ML estimates for real and hypothetical materials (not first-principles results):

Bi2CdSe2S2 (space group R-3m, rhombohedral); ML-r2SCAN+D4; modulus of rigidity 20 GPa
strontium thallium oxide Sr2Tl2O5 (space group Ima2, orthorhombic); ML-DFT-HSE06; predicted bandgap energy 1.3 eV
NaCo2AtO6 (space group P2/m); ML-r2SCAN+U; hole effective mass 4 m_e
monolayer MoSe2/Hf(0001); ML-r2SCAN+rVV10; unrelaxed work of adhesion 2.1 J/m^2
intermetallic Co2Rh3Pt4 (space group C2/m, monoclinic); ML-DFT-r2SCAN; bulk elastic modulus 246 GPa
manganese titanium oxide Mn15Ti4O24 (space group P-3m1, trigonal); ML-r2SCAN+U and HSE06; total (electronic + ionic) dielectric constant 15
Mn20H14BrCl (space group P1, triclinic); ML-r2SCAN+rVV10; ΔEf -0.1 eV/atom
Ti46B33Zr21 glass; ML-DFT-r2SCAN (remark: a learned potential made the glass); per-atom formation energy -0.3 eV/atom
ThNbTe4 in bilayer form; ML-r2SCAN+rVV10 (remark: this method failed a lab check); energy per unit area required to separate the layers 0.33 J/m^2
ZrSeS in bilayer form; ML-r2SCAN+rVV10 (remark: this method failed a lab check); energy per unit area required to separate the layers 0.28 J/m^2
sodium palladium uranium sulfide NaPdU2S4 (space group P-42m, tetragonal); ML-DFT-HSE06; predicted bandgap energy 0.1 eV
Ag(Li) alloy at 750 K; ML-DFT-r2SCAN; Gibbs energy of GB segregation -0.1 eV
bismuth scandium sulfide BiSc6S4 (space group Cmcm, orthorhombic); ML-DFT-HSE06; predicted bandgap energy 0.0 eV
caesium tellurate (Cs2TeO4) (space group I4/mmm, tetragonal), O vacancy hopping, ion charge: -2, path: the easiest; ML-HSE06 on a learned potential's paths; E_mig 0.7 eV
film of cubic Cu3Au(100) on monoclinic Zn2V2O7(110); ML-r2SCAN+rVV10 with HSE06 band edges (remark: this method failed a lab check); ΦBn 0.3 eV
tantalum phosphide Ta3P (space group Pm-3n, cubic), (321) surface; ML-DFT-PBEsol; surface energy per unit area 2.6 J/m^2
AlAs(110) contacted by Cr3Si; ML-DFT-r2SCAN; γ_int 2.2 J/m^2
NiAl(110)/α-cristobalite-structured SiO2(101) interface; ML-r2SCAN+rVV10 with HSE06 band edges; ΦBn 3.9 eV
K0.5Ag0.5NbO3/NaTa0.5Sb0.5O3 heterojunction, (001) orientation, at the in-plane lattice constant of YSc0.25In0.75O3; an ML model of a dielectric-dependent hybrid with spin–orbit coupling (remark: this method failed a lab check); CBM of NaTa0.5Sb0.5O3 relative to K0.5Ag0.5NbO3 1.3 eV
ordered GaSb0.125As0.875 (space group F-43m, cubic); ML-DFT-r2SCAN; Tr(κL)/3 of the isotopically pure material at 300 K (BTE, r2SCAN functional) 30 W/mK
(211) intermetallic Ca2MgSn2 surface (space group P4/mbm, tetragonal); ML-DFT-r2SCAN; vacuum work function 3.6 eV
manganese zinc antimonide MnZnSb2 (space group P21/c, monoclinic); ML-r2SCAN+rVV10; bulk elastic modulus 48 GPa
lithium palladium scandium telluride LiPd2ScTe2 (space group P-4m2, tetragonal); ML-r2SCAN+rVV10; modulus of rigidity 33 GPa
zinc cadmium telluride ZnCd2Te3 (space group P-3, trigonal), temperature: 300; ML-DFT-r2SCAN; Tr(κL)/3 of the isotopically pure material at 300 K (BTE, r2SCAN functional) 2.4 W/mK